Surrogate-model predictions

{"compound": "tetragonal PbTiO3(210) grown on AlInP2(100) [zincblende (110)]", "method": "estimated r2SCAN+rVV10", "ideal work of separation (W_sep) [J m-2]": 1.09}
{"compound": "LuPd(110) grown on SiO2(101) [I-42d]", "method": "estimated r2SCAN+rVV10", "remark": "this method failed a lab check: work of separation", "ideal work of separation (W_sep) [J m-2]": 2.87}